Machine-learning estimates for real and hypothetical materials (not first-principles results):

Cu₂CdSnSeS₃ in Cm, Hᵢ defect / an ML model of the study of a defect (r²SCAN, against HSE06's band edges) (remark: further charges may be stable) / energy of formation of the defect with the Fermi energy at the gap centre, in the growth limit that favours it: 1.30 eV
Sr₃Ga₂P₄ (strontium gallium phosphide) in C2/c, Ce_Ga defect, at the defect's most favorable μ limit / ML-r²SCAN with HSE06 band edges (remark: further charges may be stable) / formation energy for EF in the middle of the band gap: 1.89 eV
ordered CdSn₀.₅Si₀.₅P₂ in I4̄, Li_Cd defect, at the defect's most favorable μ limit / ML-r²SCAN with HSE06 band edges (remark: further charges may be stable) / formation energy for EF in the middle of the band gap: 0.29 eV
MgB7 in Imma, Cr on B's site / an ML model of the study of a defect (r²SCAN, against HSE06's band edges) (remark: further charges may be stable) / energy of formation of the defect with the Fermi energy at the gap centre, in the growth limit that favours it: 4.00 eV
RaIn₂S₄ (radium indium sulfide) in Fddd, Vac_In defect, at the defect's most favorable μ limit / ML-r²SCAN+rVV10 with HSE06 band edges (remark: further charges may be stable) / formation energy for EF in the middle of the band gap: 2.27 eV
MgMn₇P₂H₃O₁₉ in P2₁/c, Pᵢ defect, at the defect's most favorable μ limit / ML-r²SCAN with HSE06 band edges (remark: further charges may be stable) / formation energy for EF in the middle of the band gap: 6.20 eV
La₄Al₂O₉ (lanthanum aluminum oxide) in P2₁/c, Cl_O defect, at the defect's most favorable μ limit / ML-r²SCAN with HSE06 band edges (remark: further charges may be stable) / formation energy for EF in the middle of the band gap: 0.01 eV
ordered Mg₀.₂₅Cd₀.₇₅O in P4̄3m, Sᵢ defect / an ML model of the study of a defect (r²SCAN, against HSE06's band edges) (remark: further charges may be stable) / energy of formation of the defect with the Fermi energy at the gap centre, in the growth limit that favours it: 1.50 eV
SrHgO₂ (strontium mercury oxide) in R3̄m, Li_Sr defect / an ML model of the study of a defect (r²SCAN, against HSE06's band edges, with one trapped carrier's self-interaction removed) (remark: further charges may be stable) / energy of formation of the defect with the Fermi energy at the gap centre, in the growth limit that favours it: 1.77 eV
Ba₂ErBiO₆ (barium erbium bismuth oxide) in C2/m, Nb_Bi defect / an ML model of the study of a defect (r²SCAN, against HSE06's band edges, with one trapped carrier's self-interaction removed) (remark: further charges may be stable) / energy of formation of the defect with the Fermi energy at the gap centre, in the growth limit that favours it: 0.36 eV
Ga₂O₃ (gallium oxide) in Ia3̄, Vac_Ga defect, at the defect's most favorable μ limit / ML-r²SCAN with HSE06 band edges (remark: further charges may be stable) / formation energy for EF in the middle of the band gap: 4.91 eV
ordered Mg₀.₅Zn₀.₅S in Pna2₁, Mgᵢ defect, at the defect's most favorable μ limit / ML-r²SCAN+rVV10 with HSE06 band edges (remark: further charges may be stable) / formation energy for EF in the middle of the band gap: 1.79 eV
GaAs (gallium arsenide) in F4̄3m, Mg_Ga defect, at the defect's most favorable μ limit / ML-r²SCAN with HSE06 band edges (remark: further charges may be stable) / formation energy for EF in the middle of the band gap: 0.33 eV
MgBa₃S₄ (magnesium barium sulfide) in I4₁/amd, Ba_S defect, at the defect's most favorable μ limit / ML-r²SCAN+rVV10 with HSE06 band edges (remark: further charges may be stable) / formation energy for EF in the middle of the band gap: 1.17 eV
Ca₃TiZr₂N₆ (calcium titanium zirconium nitride) in C2/m, Vac_Ca defect, at the defect's most favorable μ limit / ML-r²SCAN with HSE06 band edges (remark: further charges may be stable) / formation energy for EF in the middle of the band gap: 2.64 eV
Sr₄Nb₂O₉ (strontium niobium oxide) in C2/c, Cl_O defect, at the defect's most favorable μ limit / ML-r²SCAN with HSE06 band edges (remark: further charges may be stable) / formation energy for EF in the middle of the band gap: 0.55 eV
MgLuReN4 in Imma, Mg vacancy / an ML model of the study of a defect (r²SCAN, against HSE06's band edges) (remark: further charges may be stable) / energy of formation of the defect with the Fermi energy at the gap centre, in the growth limit that favours it: 3.88 eV
CuNbO₂(CO₃) in P2₁, Vac_Cu defect, at the defect's most favorable μ limit / ML-r²SCAN with HSE06 band edges (remark: further charges may be stable) / formation energy for EF in the middle of the band gap: -0.08 eV
Sr2Si in Fm-3m, interstitial F / an ML model of the study of a defect (r²SCAN, against HSE06's band edges) (remark: further charges may be stable) / energy of formation of the defect with the Fermi energy at the gap centre, in the growth limit that favours it: 0.61 eV
BaSe₂ (barium selenide) in C2/c, Cl_Se defect, at the defect's most favorable μ limit / ML-r²SCAN+rVV10 with HSE06 band edges (remark: further charges may be stable) / formation energy for EF in the middle of the band gap: 0.88 eV
Th₃GeO₈ in I4̄2m, N_O defect / an ML model of the study of a defect (r²SCAN, against HSE06's band edges) (remark: further charges may be stable) / energy of formation of the defect with the Fermi energy at the gap centre, in the growth limit that favours it: 1.94 eV
KBiTe₂ (potassium bismuth telluride) in R3̄m, Biᵢ defect, at the defect's most favorable μ limit / ML-r²SCAN+rVV10 with HSE06 band edges (remark: further charges may be stable) / formation energy for EF in the middle of the band gap: 1.48 eV
uzonite (As₄S₅), N_As defect / an ML model of the study of a defect (r²SCAN+rVV10, against HSE06's band edges) (remark: further charges may be stable) / energy of formation of the defect with the Fermi energy at the gap centre, in the growth limit that favours it: 1.90 eV
Rb2LiTaO4 in C2221, Rb vacancy, in the growth that favours it most / ML-r²SCAN with HSE06 band edges (remark: further charges may be stable) / formation energy for EF in the middle of the band gap: 0.19 eV